Calculated results with some random noise added

Formula, Symmetry, System, Functional, Remark, Result
wurtzite GaN, -, nearest-neighbor pair of a Zn_Ga substitution and F at a N site, approximate HSE06, -, ε(+1/-1) referenced to the valence band edge 3.27 eV
rock-salt MgO, -, substitutional Ti on the Mg site paired with F on the O sublattice at nearest-neighbour distance, approximate HSE06, -, transition level above valence band (+1/0) 5.84 eV
silicon, -, nearest-neighbor pair of a Ni interstitial and a S atom occupying a Si site, approximate HSE06, S_Si–Ni_i(-1) has rearranged away from the named sites, thermodynamic 0/-1 level above the valence band 1.1 eV
4H-SiC, P63mc, Be-on-Si substitution directly beside P at a site normally held by Si, approximate HSE06, -, transition level above valence band (0/-1) 0.61 eV
ZrSiO4, I41/amd, nearest-neighbour pair of F on the O sublattice and F substituting for O, approximate HSE06, the host may rearrange around F_O–F_O(-1), ε(-1/-2) referenced to the valence band edge 6.1 eV
BN, F-43m, C_B-H_i complex, approximate HSE06, -, ε(0/-2) − E_V 5.68 eV
β-Ga2O3, -, N_O-Zr_Ga pair, approximate HSE06, -, ε(+1/0) − E_V 2.13 eV
beta-Si3N4, P63/m, C on the N sublattice next to Ge occupying one Si site, approximate HSE06, -, transition level for 0/-1 relative to the VBM 1.87 eV
quartz-type GeO2, -, F_O-P_Ge pair, approximate HSE06, F_O–P_Ge(0) has rearranged away from the named sites, +2/0 ionization level above the VBM 3.92 eV
wurtzite AlN, -, 1NN complex of the Ti-on-Al substitution with one Zr atom in place of a host Al atom, approximate HSE06, -, location of ε(+1/0) above the valence band edge 3.84 eV
cubic GaAs, -, 1NN complex of a single O atom replacing As with Sn occupying one Ga site, approximate HSE06, -, transition level for +2/0 relative to the VBM 0.04 eV
α-quartz SiO2, P3221, first-neighbour pair formed by the Sn_Si substitutional defect and C substituting for Si, approximate HSE06, the host may rearrange around C_Si–Sn_Si(-1); the host may rearrange around C_Si–Sn_Si(-2), -1/-2 thermodynamic level (from VBM) 5.62 eV